Estimated by a model fitted to DFT

[ML-estimated r2SCAN+rVV10] P4/mmm MnIr(101) on Im-3m Mo(100): work per unit area to separate the interface into two free surfaces = 4.5 J/m²
[ML-estimated r2SCAN+rVV10] NbC (100) deposited on Nb4AlC3 (0001): work per unit area to separate the interface into two free surfaces = 3.8 J/m²
[ML-estimated r2SCAN+rVV10] AuSn (10-11) deposited on MgAu (111): work per unit area to separate the interface into two free surfaces = 1.9 J/m²
[ML-estimated r2SCAN+rVV10] P63/mmc Lu(10-10) on P-6m2 TaN(10-10): work per unit area to separate the interface into two free surfaces = 3.5 J/m²